Machine-learning estimates for materials that may not exist (not calculations):

Task: estimate the ML-r²SCAN+rVV10 result for Ba(110) on LiYF4(112) (scheelite structure) (remark: this method failed a lab check).
Answer: separation work 0.50 J/m2

Q: What does ML-r²SCAN+rVV10 give for the silver (001)–ditantalum silicide (101) interface (remark: this method failed a lab check)?
A: The separation work is 2.68 J/m2.

Q: What does ML-r²SCAN+rVV10 give for the osmium (0001)–tantalum hemicarbide (01−11) interface (remark: this method failed a lab check)?
A: The separation work is 4.91 J/m2.

Q: What does ML-r²SCAN+rVV10 give for the gold (111)–tungsten dioxide (111) interface (remark: this method failed a lab check)?
A: The separation work is 1.35 J/m2.